Surrogate-model predictions

The O_As–Sr_Ga center in zinc-blende GaAs was studied in ML-DFT-HSE06, where its binding energy E_b (positive = bound) for Fermi energy at the conduction band edge equals 1.14 eV.
The Al_Si–Zn_Si center in β-Si3N4 was studied in ML-predicted DFT-HSE06, where its binding energy E_b (positive = bound) for (Al_Si-Zn_Si)^-3 formed from Al_Si^-1 + Zn_Si^-2 equals -1.31 eV.
The La_Hf–Re_Hf center in monoclinic HfO2 was studied in ML-estimated DFT-HSE06, where its binding energy E_b (positive = bound) for (La_Hf-Re_Hf)^-1 formed from La_Hf^-1 + Re_Hf^0 equals 0.21 eV.
Within ML-estimated DFT-HSE06, Na on Zr's site next to interstitial C in monoclinic ZrO2 (P21/c) is found to have a binding energy E_b (positive = bound) for (Na_Zr-C_i)^-5 formed from Na_Zr^-3 + C_i^-2 of -0.83 eV.